Rough figures, taken from calculations and perturbed at random

[approximate hybrid DFT (HSE06)] alpha-quartz germanium oxide (P3₁21), nearest-neighbor Hf(Ge)–Va(O) pair: pairing energy for Hf(Ge)⁰ + Va(O)²⁺ → (Hf(Ge)–Va(O))²⁺ (energy released on pairing) = 0.92 eV